Estimated by a model fitted to DFT

1. cubic NdSe (100)/body-centered tetragonal In (101): estimated r²SCAN+rVV10 work of separation 1.08 J/m²
2. R-3m RbPrSe2(10-14) on P213 FeSi(110): estimated r²SCAN+rVV10 work of separation 1.02 J/m²
3. Fm-3m Pb(110) on Fm-3m Ag(110): estimated r²SCAN+rVV10 work of separation 1.52 J/m²
4. cubic YIr2 (111)/cubic MgAu (110): estimated r²SCAN+rVV10 work of separation 2.81 J/m²
5. F-43m NiMnSb(100) on Fm-3m Ag(111): estimated r²SCAN+rVV10 work of separation 2.23 J/m²
6. I4/mcm Fe2B(211) on P42/mnm MgF2(110): estimated r²SCAN+rVV10 (remark: this method failed a lab check: work of separation) work of separation 0.86 J/m²
7. P-3m1 Ta2C(01-11) on I4/mmm Ba2ZrO4(110): estimated r²SCAN+rVV10 (remark: this method failed a lab check: work of separation) work of separation 1.69 J/m²
8. P-3m1 Ag2BaS2(0001) on P63mc ZnS(10-10): estimated r²SCAN+rVV10 work of separation 0.58 J/m²